This document contains no calculations or measurements, only machine-learned estimates of what each named method would give. Some random noise has been added.

For substitutional tin located at the Si(111)/Pb boundary (remark: an idealized interface), the segregation energy (energy change on moving the dopant from inside the semiconductor to its most stable interface site) at the surrogate r2SCAN level of theory is -0.5 eV.
For an extra nitrogen atom between lattice sites at the junction of TiAl₂ and Si(110) (remark: an idealized interface), surrogate r2SCAN gives the bulk-to-interface transfer energy (dopant energy at the best interface site minus that in the semiconductor) as -2.4 eV.
Within surrogate r2SCAN, the interface segregation energy for gallium at a site normally held by Si at the interface of Si(110) with an overlayer of Hf₅Ge₃ (Mn5Si3 type) (remark: an idealized interface) comes to -0.8 eV.
The predicted interfacial segregation energy for tellurium at a site normally held by Si at the interface between Sb (arsenic type) and Si(111) (remark: an idealized interface), using surrogate r2SCAN, is -1.96 eV.
Surrogate r2SCAN puts the interface segregation energy (referenced to the dopant inside the semiconductor, negative if the best interface site attracts it) for oxygen at an interstitial site in the interfacial region of Mg₀.₈Al₀.₂O₁.₁/Si(100) (remark: an idealized interface; a learned potential made the glass) at about -1.14 eV.
For the segregation energy (minimum dopant energy over interface sites minus its energy within the semiconductor) for Mo₃Si on Si(111) with tantalum at an interstitial site at the interface (remark: an idealized interface), the surrogate r2SCAN value is -2.1 eV.
The value we adopt for the surrogate r2SCAN dopant segregation energy (best interface site relative to the semiconductor interior, negative if the interface is preferred) of the Ta₅B₆/Si(110) interface with the vanadium interstitial (remark: an idealized interface) is -1.8 eV.
In this work, the dopant segregation energy (positive if the dopant prefers the semiconductor interior to every interface site) for the ReSi/SiGe(100) interface with substitutional tellurium on the Si site (remark: an idealized interface) at the surrogate r2SCAN level is -2.4 eV.
Surrogate r2SCAN predicts the energy of segregation (dopant at the optimal interface site minus dopant in the semiconductor) for selenium at a site normally held by Si where ScRh meets SiGe(110) (remark: an idealized interface) to be about -1.2 eV.
Within surrogate r2SCAN, the minimum segregation energy (interface minus semiconductor interior, at the most favourable site) for an extra fluorine atom between lattice sites at the interface of Si(100) with an overlayer of Ta₂C (remark: an idealized interface) comes to about -1.2 eV.
